Machine-learning estimates, not calculations

* h-BN (P63/mmc), P on N's site next to W on B's site: ML-predicted HSE06 (remark: shallow levels aren't counted) location of ε(+2/+1) above the valence band edge 1.56 eV
* bixbyite Y2O3, nearest-neighbor pair of Ti replacing an Y atom and N on the O site: ML-estimated HSE06 (remark: shallow levels aren't counted) +3/+2 charge-state transition energy above the VBM 1.75 eV
* zircon-type HfSiO4, complex of substitutional Ge on the Hf site and a single Zr atom replacing Hf at nearest-neighbour separation: ML-predicted HSE06 (remark: shallow levels aren't counted) transition level above valence band (0/-2) 4.81 eV
* α-quartz SiO2, Ga-on-Si substitution and Lu on the Si sublattice side by side: estimated HSE06 (remark: shallow levels aren't counted) energy of the +1/0 transition above the valence band top 0.76 eV
* wurtzite AlN (P63mc), Ge on Al's site next to La on Al's site: estimated HSE06 (remark: shallow levels aren't counted) ε(+1/-1) − E_V 4.61 eV
* α-Al2O3, Be on the Al sublattice in the first coordination shell of Sr on the Al sublattice: surrogate HSE06 (remark: shallow levels aren't counted) transition level above valence band (0/-1) 1.58 eV
* monoclinic ZrO2, interstitial N beside interstitial Cu: ML-estimated HSE06 (remark: shallow levels aren't counted) (-1/-3) level measured from the valence band maximum 5.01 eV
* Hf0.5Zr0.5O2 in hafnia's polar orthorhombic form, with Hf and Zr in alternate (001) planes, Sr at a site normally held by Zr adjacent to Sb substituting for Zr: ML-HSE06 (remark: shallow levels aren't counted) transition level above valence band (+1/-1) 1.13 eV
* monoclinic HfO2, Re_Hf substitutional defect in the first coordination shell of substitutional Be on the Hf site: ML-HSE06 (remark: shallow levels aren't counted) transition level above valence band (+1/0) 2.52 eV